Formula; Functional; VBO (NaCl − Rb2PtS2) [eV]
cubic NaCl(100)/orthorhombic Rb2PtS2(011) heterojunction; ML-r2SCAN+rVV10 with HSE06 band edges; -3.63